Y<sub>2</sub>SiS in Cmcm, neutral Si vacancy defect (Vac<sub>Si</sub>), Si-rich by ML-r²SCAN => formation enthalpy 2.53 eV
B<sub>9</sub>Te<sub>34</sub>S<sub>57</sub> glass (at.%) by ML-r2SCAN+rVV10 (remark: a learned potential made the glass) => elastic modulus 16.1 GPa
VIr3 on Ga2AsSb(001) by ML-r²SCAN => interfacial energy σ 1.03 J m-2
Sc<sub>4</sub>TaMn<sub>3</sub>SBr in R3m by ML-r²SCAN => bulk modulus K 70 GPa
Ti3NbIn2 in P-3m1 by ML-r²SCAN => estimated bandgap energy 0.00 eV
amorphous As35Se65 by an ML model of a learned potential => mass density (ρ) 4.23 g/cm³
(101) KSb surface in P2<sub>1</sub>2<sub>1</sub>2<sub>1</sub> by ML-r2SCAN+rVV10 => valence band maximum below the vacuum level 2.54 eV
Cd (10-10)/monolayer HfSe<sub>2</sub> junction by ML-r2SCAN+rVV10 => unrelaxed work of separation W<sub>sep</sub> 0.43 J m-2